README: all listed values are machine-learned estimates of what the stated method would give and should not be cited as calculations or measurements. Some random noise has been added.

The ML-estimated DFT (r2SCAN) functional places the segregation energy for a single Ni interstitial placed at the TiAl-on-Si(111) interface (remark: an idealized interface) at -1.5 eV.
Within the ML-estimated DFT (r2SCAN) approximation, the bulk-to-interface segregation energy for Se substituting for Si at the V3Ge/Si(110) interface (remark: an idealized interface) takes the value -1.84 eV.
Question: For interstitial F at the interface of Ge(110) with an overlayer of Ni3Si (Cu3Au type) (remark: an idealized interface), what is the segregation energy per dopant atom in ML-estimated DFT (r2SCAN)? Answer: about -0.4 eV.
The table lists the ML-estimated DFT (r2SCAN) segregation energy (energy change on moving the dopant from inside the semiconductor to its most stable interface site) for an interstitial Al atom at the CrGe (FeSi type)/Si(111) interface (remark: an idealized interface) as -1.8 eV.
Density functional theory with ML-estimated DFT (r2SCAN) puts the interface segregation energy for Sb substituting for Ge in the interfacial region of Ni2Ge (Co2Si type)/Ge(110) (remark: an idealized interface) at -1.2 eV.
The entry for V3Si on Ge(110) with the Fe_i defect at the interface (remark: an idealized interface) records the ML-estimated DFT (r2SCAN) bulk-to-interface transfer energy (dopant energy at the best interface site minus that in the semiconductor) as -2.95 eV.
What does ML-estimated DFT (r2SCAN) give for the segregation energy per atom (most stable interface position minus a position inside the semiconductor) of an interface between HfOs and Si(110) containing interstitial Hf (remark: an idealized interface)? -2.5 eV.
